Surrogate-model predictions

Formula  Theory  Remark  W$_{sep}$ [J m⁻²]
Pm-3m NiAl(110) on C2/c SrGa4O7(110)  ML-predicted r²SCAN+rVV10  this method failed a lab check: work of separation  1.79
Ti(0001) (P6$_{3}$/mmc)/CaPdF$_{6}$(11$\bar{2}$0) (R$\bar{3}$) junction  ML-predicted r²SCAN+rVV10  this method failed a lab check: work of separation  7.98
Fm-3m CoSi2(111) on Fm-3m NbN(100)  ML-predicted r²SCAN+rVV10  -  2.29
CoSn$_{2}$(110) (I4/mcm)/RbO(011) (Immm) junction  ML-predicted r²SCAN+rVV10  this method failed a lab check: work of separation  0.48
R-3m NaN3(11-20) on Fm-3m LiF(100)  ML-predicted r²SCAN+rVV10  -  0.34
Na(110) (Im$\bar{3}$m)/ZnRh$_{2}$O$_{4}$(100) (Fd$\bar{3}$m) junction  ML-predicted r²SCAN+rVV10  this method failed a lab check: work of separation  2.87
Ta-ended CuAl2-structured Ta$_{2}$B(001)–Ni(001) interface  ML-predicted r²SCAN+rVV10  this method has passed no lab check, and failed one on pairs that react  5.44
Ta(110) on NbN(001) (rock salt structure)  ML-predicted r²SCAN+rVV10  this method has passed no lab check, and failed one on pairs that react  3.29
Na(100) (Im$\bar{3}$m)/Na$_{2}$PtO$_{2}$(010) (Immm) junction  ML-predicted r²SCAN+rVV10  this method failed a lab check: work of separation  0.65
Fm-3m NiSi2(110) on F-43m YNiSb(110)  ML-predicted r²SCAN+rVV10  this method failed a lab check: work of separation  2.18
Fm-3m Co2MnSi(111) on P-3m1 SrMg2Sb2(0001)  ML-predicted r²SCAN+rVV10  this method failed a lab check: work of separation  2.21
P63/mmc AuSn(10-11) on I4/m Nb5Se4(110)  ML-predicted r²SCAN+rVV10  -  1.07
Zn$_{2}$SnO$_{4}$(001) (Imma) [spinel (100)]/SrS$_{2}$(001) (I4/mcm) junction  ML-predicted r²SCAN+rVV10  -  1.11
I-42m V3S(110) on Pm-3m RbAu(110)  ML-predicted r²SCAN+rVV10  this method failed a lab check: work of separation  1.08
Fm-3m Rb2TeCl6(111) on Fm-3m Mg2Sn(111)  ML-predicted r²SCAN+rVV10  -  0.64
P4/nmm ZrSiSe(001) on P63/mmc LaSeF(10-10)  ML-predicted r²SCAN+rVV10  this method failed a lab check: work of separation  0.49
V$_{3}$S(100) (I$\bar{4}$2m)/Ta$_{3}$B$_{2}$(110) (P4/mbm) junction  ML-predicted r²SCAN+rVV10  -  4.64
NbGa$_{3}$(112) (I4/mmm)/Ru$_{5}$Si$_{3}$(010) (Pbam) junction  ML-predicted r²SCAN+rVV10  -  3.62
PdHg(101) (P4/mmm)/AlN(11$\bar{2}$0) (P6$_{3}$mc) junction  ML-predicted r²SCAN+rVV10  this method failed a lab check: work of separation  1.27
P21/m Ta2Se3(10-1) on P6/mmm YSi2(11-20)  ML-predicted r²SCAN+rVV10  -  0.54
Pnnm NiSb2(010) on C2/m AlNbO4(110)  ML-predicted r²SCAN+rVV10  this method failed a lab check: work of separation  0.69
In(001) (I4/mmm)/HfSi$_{2}$(010) (Cmcm) junction  ML-predicted r²SCAN+rVV10  -  2.1
Fm-3m Na2S(111) on I4/mmm La2O2Te(102)  ML-predicted r²SCAN+rVV10  -  0.57
WSi-ended W5Si3-structured W$_{5}$Si$_{3}$(110)–Ru(0001) interface  ML-predicted r²SCAN+rVV10  this method has passed no lab check, and failed one on pairs that react  5.16
TiO$_{2}$(101) (P4$_{2}$/mnm)/Rb$_{2}$O(111) (Fm$\bar{3}$m) junction  ML-predicted r²SCAN+rVV10  -  0.5
CuAu(001) (P4/mmm)/LaNi$_{2}$(100) (Fd$\bar{3}$m) junction  ML-predicted r²SCAN+rVV10  -  3.3
PtSn(10$\bar{1}$0) (P6$_{3}$/mmc)/TaVO$_{5}$(100) (Pnma) junction  ML-predicted r²SCAN+rVV10  this method failed a lab check: work of separation  0.47
Ta$_{3}$AlC$_{2}$(0001) (P6$_{3}$/mmc)/Hf$_{2}$Ge(101) (I4/mcm) junction  ML-predicted r²SCAN+rVV10  -  4.24
Au(100) (Fm$\bar{3}$m)/BaHI(001) (P4/nmm) junction  ML-predicted r²SCAN+rVV10  this method failed a lab check: work of separation  0.54
ZrSi$_{2}$(021) (Cmcm)/Nb$_{3}$B$_{4}$(001) (Immm) junction  ML-predicted r²SCAN+rVV10  -  3.94
Sc$_{2}$Se$_{3}$(001) (Fddd)/K$_{3}$OI(110) (Pm$\bar{3}$m) junction  ML-predicted r²SCAN+rVV10  -  0.93
Cr$_{3}$C(010) (Pnma)/TaN(10$\bar{1}$0) (P$\bar{6}$2m) junction  ML-predicted r²SCAN+rVV10  -  5.19